Machine-learning estimates, not calculations

Task: estimate the ML-predicted HSE06 result for a complex of Al at a site normally held by Hf and Lu at a site normally held by Hf at nearest-neighbour separation in monoclinic HfO2.
Answer: binding energy for all-neutral constituents 1.52 eV